Crystal  Symmetry  Case  Method  Defect formation energy E_form of a closely spaced antisite pair [eV]
orthorhombic YRhO3  Pnma  Y/Rh site exchange, charge: 0  ML-r2SCAN meta-GGA  2.68
double perovskite Ba2MgTeO6  -  Mg/Te site exchange, charge: 0  ML-r2SCAN meta-GGA  4.65
La4MnOTe6  P63mc  La and Mn on each other's sites, charge: 0  ML-r2SCAN meta-GGA  1.97
orthorhombic Sr2Ni9Ga3  C222  Ni/Ga site exchange, charge: 0  ML-r2SCAN meta-GGA  0.50